amorphous 32.5Ta₂O₅–43.7SiO₂–23.8HfO₂ (mol%) by ML-r²SCAN+rVV10 (remark: a learned potential made the glass) => mass per unit volume 6.01 g/cc
Cu1 Sb1 Se3 Sr1 (Pnma) by ML-DFT (r2SCAN) (remark: without LO-TO splitting) => maximum zone-center phonon frequency (no LO-TO splitting) 204 cm⁻¹
Cd1 Cu9 Mg7 O20 Sb3 (C2/c) by ML-hybrid DFT (HSE06) => static relative permittivity 8.5
C16 Ca2 Cr3 Pd6 W12 (P1) by ML-DFT (r2SCAN) => ΔHf -0.09 eV atom⁻¹
bilayer YTe3 by ML-r²SCAN+rVV10 (remark: this method failed a lab check) => work of adhesion 0.380 J/m^2
Cs1 Mo1 Se6 Ta1 W1 (P6̄), (0001) surface by ML-r²SCAN+rVV10 => surface formation energy 0.30 J/m^2
a-C₄₁H₁₂B₁₉Ca₂₈ (mass density 3.020 g cm⁻³) by ML-r²SCAN+rVV10 (remark: a learned potential made the glass) => formation energy E_f -0.04 eV atom⁻¹
junction between AlGaSb (50% Al) and InGaSb (6.25% In) grown on GaSb(110) by ML-HSE06 + spin-orbit coupling (remark: this method failed a lab check) => conduction band offset Ec(In₀.₀₆₂₅Ga₀.₉₃₇₅Sb) − Ec(Al₀.₅Ga₀.₅Sb) -0.41 eV
Si3 Zn1 Zr2 (Pmma), (100) surface by ML-DFT (r2SCAN) => work function Φ 4.28 eV
Hg2 Mg1 S3 (Imm2), germanium atom occupying a sulfur lattice site (GeS) by an ML model of the study of a defect (r²SCAN+rVV10, against HSE06's band edges) (remark: further charges may be stable) => defect formation energy (DFE) with EF at the center of the band gap, under defect-favoring growth conditions 2.38 eV
Rh(111) on Al2O3(0001) (corundum structure) by ML-r²SCAN+rVV10 with HSE06 band edges => ΦBn 5.66 eV
1L-Bi₂Te₃ in contact with PtTe₂ by ML-r²SCAN+rVV10 => work of adhesion W_adh for rigid separation 0.28 J/m^2
Mo(Ru) alloy at 550 K by ML-DFT (r2SCAN) => grain-boundary segregation free energy ΔG_seg -0.96 eV
La1 Rb1 Se1 Te2 Zn1 (P4mm) by ML-hybrid DFT (HSE06) => high-frequency dielectric constant ε∞ 5.71
Ti2C (P3m1), (0001) surface by ML-DFT (r2SCAN) => surface formation energy 1.97 J/m^2
Cu₃VSe₄(110)/SrS₂(100) stack, coincidence cell 2 by ML-r²SCAN+rVV10 (remark: this method failed a lab check) => interfacial work of separation 0.84 J/m^2
Mo₂GaC(0001)/cubic La(111) stack by ML-r²SCAN+rVV10 (remark: this method failed a lab check) => interfacial work of separation 3.33 J/m^2
a-Sr₀.₇₁Si₀.₂₉O₀.₉₃₈N₀.₂₃₅ by ML-DFT (r2SCAN) (remark: a learned potential made the glass) => predicted Eg (with band tails) 2.35 eV
Zn8 Zr1 (I4/mmm), (301) surface by ML-DFT (r2SCAN) => adsorption energy E_ads of H at the r2SCAN level -0.36 eV
TiPt₈/Ge(110) interface by ML-DFT (r2SCAN) => interfacial energy σ -0.40 J/m^2
CuPd(110) coating on LaGaO₃(010) by ML-r²SCAN+rVV10 with HSE06 band edges => ΦBn 3.22 eV
junction between SiGe (25% Ge) and SiGe (53.125% Ge) grown on Si₀.₂₅Ge₀.₇₅(001) by ML-HSE06 + spin-orbit coupling (remark: this method failed a lab check) => valence band offset Ev(Si₀.₇₅Ge₀.₂₅) − Ev(Si₀.₄₆₈₇₅Ge₀.₅₃₁₂₅) -0.14 eV
Cu4 P6 S4 Sn1 (R3m) by ML-DFT (r2SCAN) => K0 73 GPa
Hf1 O4 Si1 (I4₁md), (110) surface, from the bulk band edges by ML-hybrid DFT (HSE06) => ionization potential 8.58 eV
Ni₆₆P₂₅Si₉ amorphous alloy by ML-DFT (r2SCAN) (remark: a learned potential made the glass) => mass per unit volume 7.18 g/cc
Ge1 O4 Zn2 (I4̄2d), chlorine atom occupying an oxygen lattice site (ClO) by ML-r²SCAN with HSE06 band edges (remark: further charges may be stable) => (+/0) level relative to the valence band maximum 3.86 eV
amorphous Al33Mg32Ta22Si13 oxide by ML-DFT (r2SCAN) (remark: a learned potential made the glass) => energy of formation -3.00 eV atom⁻¹
As2 Sr3 (P3̄m1) by ML-r²SCAN+rVV10 (remark: without LO-TO splitting) => maximum zone-center phonon frequency (no LO-TO splitting) 164 cm⁻¹
As1 B2 Os1 P2 (P2₁/c) by ML-DFT (r2SCAN) => effective mass of electrons 0.71 mₑ
Li(110) coating on SrSnO₃(001) by ML-r²SCAN+rVV10 (remark: this method failed a lab check) => interfacial work of separation 2.62 J/m^2
Mn4 N3 Th1 (P6₃/mmc), (101̄2) surface by ML-DFT (LDA) => surface formation energy 1.91 J/m^2
As1 Cd1 O5 Sc1 (C2/c), neutral oxygen-site vacancy (VO), O-rich by ML-DFT (r2SCAN) => formation energy E_f 2.43 eV